Within ML-r2SCAN+rVV10, the rhodium (001)/Fe2P-type palladium silicide (0001) interface (remark: this method failed a lab check) is found to have an equilibrium wetting angle θeq of 74 deg. the platinum (111)/rock salt-type niobium nitride (001) interface was studied in ML-r2SCAN+rVV10 (remark: this method failed a lab check), where its equilibrium wetting angle θeq equals 51 deg. the copper (111)/orthorhombic perovskite-type strontium hafnate (001) interface was studied in ML-r2SCAN+rVV10 (remark: this method failed a lab check), where its equilibrium wetting angle θeq equals 112 deg. Within ML-r2SCAN+rVV10, the tantalum (110)/Ta-terminated tantalum nitride (0001) (tungsten carbide type) interface (remark: this method failed a lab check) is found to have an equilibrium wetting angle θeq of 11 deg. Within ML-r2SCAN+rVV10, the AgMg (110)/B-type pentoxide-type tantalum pentoxide (110) interface (remark: this method failed a lab check) is found to have an equilibrium wetting angle θeq of 82 deg. Within ML-r2SCAN+rVV10, the strontium (111)/rhombohedral perovskite-type lanthanum aluminate (11−20) interface (remark: this method failed a lab check) is found to have an equilibrium wetting angle θeq of 0 deg. Within ML-r2SCAN+rVV10, Au(111) on Mo2B(101) (CuAl2 structure) (remark: this method failed a lab check) is found to have an equilibrium wetting angle θeq of 0 deg. Within ML-r2SCAN+rVV10, the copper (111)/Ti-terminated aluminium diboride-type titanium diboride (0001) interface (remark: this method failed a lab check) is found to have an equilibrium wetting angle θeq of 0 deg. Within ML-r2SCAN+rVV10, Bi(0001) on YF3(001) (β-YF3 structure) (remark: this method failed a lab check) is found to have an equilibrium wetting angle θeq of 90 deg. the copper (111)/gallium oxide (01−12) (corundum type) interface was studied in ML-r2SCAN+rVV10 (remark: this method failed a lab check), where its equilibrium wetting angle θeq equals 103 deg. the gold (111)/FeB-type titanium monoboride (210) interface was studied in ML-r2SCAN+rVV10 (remark: this method failed a lab check), where its equilibrium wetting angle θeq equals 0 deg. Within ML-r2SCAN+rVV10, the hafnium (0001)/Si-terminated A15-type trimolybdenum silicide (110) interface (remark: this method failed a lab check) is found to have an equilibrium wetting angle θeq of 15 deg. Within ML-r2SCAN+rVV10, Na(110) on NbN(001) (rock salt structure) (remark: this method failed a lab check) is found to have an equilibrium wetting angle θeq of 0 deg. Pt(111) on ZnO(11−20) (wurtzite structure) was studied in ML-r2SCAN+rVV10 (remark: this method failed a lab check), where its equilibrium wetting angle θeq equals 105 deg. Na(110) on Mo-ended SrMoO3(001) (cubic perovskite structure) was studied in ML-r2SCAN+rVV10 (remark: this method failed a lab check), where its equilibrium wetting angle θeq equals 0 deg. Within ML-r2SCAN+rVV10, the rhenium (0001)/rhombohedral oxyfluoride-type yttrium oxyfluoride (0001) interface (remark: this method failed a lab check) is found to have an equilibrium wetting angle θeq of 145 deg. the bismuth (0001)/TiAl-terminated antiperovskite-type Ti3AlN (001) interface was studied in ML-r2SCAN+rVV10 (remark: this method failed a lab check), where its equilibrium wetting angle θeq equals 0 deg. Within ML-r2SCAN+rVV10, Ru(0001) on Pd2Si(10−11) (Fe2P structure) (remark: this method failed a lab check) is found to have an equilibrium wetting angle θeq of 85 deg. Within ML-r2SCAN+rVV10, Sb(0001) on LiTaO3(10−10) (lithium niobate structure) (remark: this method failed a lab check) is found to have an equilibrium wetting angle θeq of 89 deg. Within ML-r2SCAN+rVV10, the lead (111)/rock salt-type zirconium carbide (110) interface (remark: this method failed a lab check) is found to have an equilibrium wetting angle θeq of 0 deg. Within ML-r2SCAN+rVV10, the zinc (0001)/berlinite-type aluminum phosphate (10−12) interface (remark: this method failed a lab check) is found to have an equilibrium wetting angle θeq of 122 deg. Within ML-r2SCAN+rVV10, the copper (111)/rhombohedral oxyfluoride-type yttrium oxyfluoride (0001) interface (remark: this method failed a lab check) is found to have an equilibrium wetting angle θeq of 140 deg. the zirconium (0001)/Hf-terminated orthorhombic perovskite-type strontium hafnate (010) interface was studied in ML-r2SCAN+rVV10 (remark: this method failed a lab check), where its equilibrium wetting angle θeq equals 88 deg. the platinum (001)/anti-CdI2-type tantalum hemicarbide (0001) interface was studied in ML-r2SCAN+rVV10 (remark: this method failed a lab check), where its equilibrium wetting angle θeq equals 0 deg.